Estimates for ideal, clean interfaces

Formula & Functional & Interfacial work of separation [J/m²] \\
\hline
tetragonal Hf₂Si (101)/trigonal Ta₂C (101̄0) junction & ML-estimated r2SCAN+rVV10 & 4.84 \\
P63/mcm Hf5Ge3(0001) on Fm-3m Pd(110) & ML-estimated r2SCAN+rVV10 & 5.49 \\